Machine-learning estimates, not calculations

| crystal | theory | remark | work of separation [J/m²] |
|---|---|---|---|
| tetragonal Ni₂B(110)/NaCl-type ThP(100) stack | ML-predicted r2SCAN+rVV10 | - | 3.11 |
| cubic Pd₃Sn(100)/cubic Ca(100) stack | ML-predicted r2SCAN+rVV10 | - | 3.02 |
| face-centered cubic Au(100)/trigonal BaMg₂Bi₂(10-11) stack | ML-predicted r2SCAN+rVV10 | this method failed a lab check: work of separation | 1.4 |
| tetragonal Mn₂Au(001)/MAX-phase Ti₂GaN(0001) stack | ML-predicted r2SCAN+rVV10 | - | 3.79 |
| tetragonal WSi₂(101)/cubic Mg₃NF₃(100) stack | ML-predicted r2SCAN+rVV10 | this method failed a lab check: work of separation | 1.3 |
| monoclinic Co₂Al₉(001)/cubic Laves phase PrMg₂(100) stack | ML-predicted r2SCAN+rVV10 | - | 2.72 |
| fcc Cu(111)/cubic Ir₃Ge₇(100) stack | ML-predicted r2SCAN+rVV10 | - | 2.4 |
| Pt-terminated PtCoO₂(0001) (delafossite structure) with a Zn(0001) overlayer | ML-predicted r2SCAN+rVV10 | this method has passed no lab check, and failed one on pairs that react | 3.96 |
| YAlO₃(100) (orthorhombic perovskite structure) with a Tl(0001) overlayer | ML-predicted r2SCAN+rVV10 | this method failed a lab check: a work of adhesion's change between two substrates | 0.62 |
| monoclinic BaBiO₃(10-1)/orthorhombic LaYO₃(001) stack | ML-predicted r2SCAN+rVV10 | - | 2.13 |
| cubic FeCo(110)/Nowotny–Juza LiZnN(110) stack | ML-predicted r2SCAN+rVV10 | this method failed a lab check: work of separation | 2.49 |
| hexagonal Ru(0001)/trigonal CaZn₂P₂(10-11) stack | ML-predicted r2SCAN+rVV10 | this method failed a lab check: work of separation | 2.35 |
| P-3m1 Sb2Te(0001) on R-3m KSmS2(0001) | ML-predicted r2SCAN+rVV10 | this method failed a lab check: work of separation | 0.21 |
| cubic LaTe(100)/cubic ScNiBi(110) stack | ML-predicted r2SCAN+rVV10 | this method failed a lab check: work of separation | 1.15 |
| hexagonal close-packed Os(0001)/tetragonal Mn₂Au(001) stack | ML-predicted r2SCAN+rVV10 | - | 4.35 |
| orthorhombic NiSi(011)/orthorhombic CdP₂(010) stack | ML-predicted r2SCAN+rVV10 | this method failed a lab check: work of separation | 1.11 |
| hexagonal Ru(10-11)/monoclinic SrGa₄O₇(100) stack | ML-predicted r2SCAN+rVV10 | this method failed a lab check: work of separation | 2.54 |
| hexagonal ZrB₂(10-11)/orthorhombic CaTiO₃(100) stack | ML-predicted r2SCAN+rVV10 | this method failed a lab check: work of separation | 1.63 |
| cubic HoTe(100)/rhombohedral RbIO₃(11-20) stack | ML-predicted r2SCAN+rVV10 | this method failed a lab check: work of separation | 1.63 |
| Pnnm PtGe2(010) on Fddd TiGe2(111) | ML-predicted r2SCAN+rVV10 | - | 1.69 |
| cubic LaSn₃(111)/hexagonal Tc(0001) stack | ML-predicted r2SCAN+rVV10 | - | 2.87 |
| Si-terminated Mo₅Si₃(110) (W5Si3 structure) with an Ag(111) overlayer | ML-predicted r2SCAN+rVV10 | this method has passed no lab check, and failed one on pairs that react | 2.04 |
| NbSi₂(11−21) (C40 structure) with a Zr(0001) overlayer | ML-predicted r2SCAN+rVV10 | this method has passed no lab check, and failed one on pairs that react | 4.22 |
| hexagonal YSi₂(10-10)/cubic LaH₂(110) stack | ML-predicted r2SCAN+rVV10 | - | 1.38 |
| I41/a HfGeO4(001) on R-3c IrF3(10-14) | ML-predicted r2SCAN+rVV10 | - | 1.99 |
| YAlO₃(010) (orthorhombic perovskite structure) with a CoAl(110) overlayer | ML-predicted r2SCAN+rVV10 | this method failed a lab check: a work of adhesion's change between two substrates | 1.96 |
| cubic TiW(100) [bcc (100)]/CsCl-type TiRe(110) stack | ML-predicted r2SCAN+rVV10 | - | 4.81 |
| C-terminated Ti₃AlC(001) (antiperovskite structure) with a Bi(0001) overlayer | ML-predicted r2SCAN+rVV10 | this method has passed no lab check, and failed one on pairs that react | 1.59 |
| cubic HoTe(100)/cubic RuAl(111) stack | ML-predicted r2SCAN+rVV10 | - | 2.71 |
| rhombohedral NaTlO₂(10-14)/cubic ScAuSn(100) stack | ML-predicted r2SCAN+rVV10 | - | 1.48 |
| orthorhombic Hf₃AlN(001)/cubic Pd₃Sn(110) stack | ML-predicted r2SCAN+rVV10 | - | 4.12 |
| CaF2-type NiSi₂(110)/SiC(110) (F-43m) stack | ML-predicted r2SCAN+rVV10 | this method failed a lab check: work of separation | 2.54 |